# A fitted model's guesses for real and hypothetical materials

Calculations on triclinic Cd1 La3 Mn4 N10 (P-1, no. 2) with ML-r²SCAN+U yield a hole mass of 3.7 m0.